cubic NbGaCaBaO<sub>6</sub> [No. 216] was studied in ML-PBE0, where its static dielectric constant κ equals 44. triclinic CrMg<sub>3</sub>Na<sub>6</sub>Si<sub>2</sub>O<sub>12</sub> [No. 1] was studied in ML-r²SCAN+U and HSE06, where its static dielectric constant κ equals 6.5.